formula  space group  functional  result
tetragonal SrUP2S8  P42/mbc  ML-r²SCAN+rVV10  electron effective mass m* 20 m0
tetragonal CeCr2Fe2Sn5  I-4m2  ML-r²SCAN  resistivity ρ at 300 K 107 micro-ohm cm